ThO<sub>2</sub>(111)–Zr(0001) interface by ML-r2SCAN+rVV10 with HSE06 band edges → barrier height Φ<sub>Bn</sub> 1.49 eV
Ta<sub>3</sub>N<sub>5</sub>(110)–Tl(0001) interface by ML-r2SCAN+rVV10 with HSE06 band edges → barrier height Φ<sub>Bn</sub> 0.27 eV
RuAl(110) on BaSO4(001) (baryte structure) by ML-r2SCAN+rVV10 with HSE06 band edges → barrier height Φ<sub>Bn</sub> 3.86 eV
BaO-terminated BaZrO<sub>3</sub>(001)–Mo(110) interface by ML-r2SCAN+rVV10 with HSE06 band edges → barrier height Φ<sub>Bn</sub> 1.01 eV
BeO(10−10)–Li(110) interface by ML-r2SCAN+rVV10 with HSE06 band edges → barrier height Φ<sub>Bn</sub> 3.78 eV
Al<sub>2</sub>SiO<sub>5</sub>(001)–Cu(111) interface by ML-r2SCAN+rVV10 with HSE06 band edges → barrier height Φ<sub>Bn</sub> 3.66 eV
CaF<sub>2</sub>(110)–Cu(111) interface by ML-r2SCAN+rVV10 with HSE06 band edges → barrier height Φ<sub>Bn</sub> 4.63 eV
LiF(110)–Ga(010) interface by ML-r2SCAN+rVV10 with HSE06 band edges → barrier height Φ<sub>Bn</sub> 5.98 eV
BaWO<sub>4</sub>(101)–TiAl(101) interface by ML-r2SCAN+rVV10 with HSE06 band edges → barrier height Φ<sub>Bn</sub> 1.33 eV
HfSiO<sub>4</sub>(100)–Pd(111) interface by ML-r2SCAN+rVV10 with HSE06 band edges → barrier height Φ<sub>Bn</sub> 3.30 eV
Sr-terminated SrHfO<sub>3</sub>(101)–Sn(100) interface by ML-r2SCAN+rVV10 with HSE06 band edges → barrier height Φ<sub>Bn</sub> 2.23 eV
LaPO<sub>4</sub>(010)–Mg(0001) interface by ML-r2SCAN+rVV10 with HSE06 band edges → barrier height Φ<sub>Bn</sub> 2.39 eV
Cu(001) on CaF2(110) (fluorite structure) by ML-r2SCAN+rVV10 with HSE06 band edges → barrier height Φ<sub>Bn</sub> 4.24 eV
ZnF<sub>2</sub>(110)–V(110) interface by ML-r2SCAN+rVV10 with HSE06 band edges → barrier height Φ<sub>Bn</sub> 1.34 eV
corundum-structured Al<sub>2</sub>O<sub>3</sub>(11−20)–CuPd(110) interface by ML-r2SCAN+rVV10 with HSE06 band edges → barrier height Φ<sub>Bn</sub> 3.63 eV
KCl(001)–Cd(0001) interface by ML-r2SCAN+rVV10 with HSE06 band edges → barrier height Φ<sub>Bn</sub> 2.77 eV